CaRh2Ge2 [P4/nmm], (111) surface by an ML model of the study of adsorption in HSE06 (starting from r²SCAN's structures) → E_ad of S using HSE06 -1.51 eV
ErSi on N-terminated diamond(111) by ML-r²SCAN with HSE06 band edges (remark: this method failed a lab check; 4f levels left out) → Φ_Bn 1.50 eV
K₃Re₄Se₁₀Tl [R3, rhombohedral], temperature: 300 by ML-r²SCAN+rVV10 → isotope-pure κ_ph at T = 300 K, averaged over directions (BTE, r2SCAN) 0.323 W/m·K
ReB [Cmcm], B migration by the vacancy mechanism, path: the easiest by ML-r²SCAN on a learned potential's paths → migration energy 1.20 eV